Machine-learning estimates for possibly hypothetical materials (not calculations).

When CuAl(11-2) with a TiN(100) overlayer is calculated with ML-r2SCAN+rVV10, the contact potential is -1.54 eV.

We ran ML-r2SCAN on AuRh2O4 (Fd-3m) and found that its wavelength (dip in reflectance) is 605 nm.

We ran ML-r2SCAN on ZnCu2SO6 (Pm) and found that its log moment slope with log volume is 0.06.

We ran ML-r2SCAN on NiAu2F8 (P21/c) (at 300 K) and found that its frequency below which heat is carried (90%) is 111 cm-1.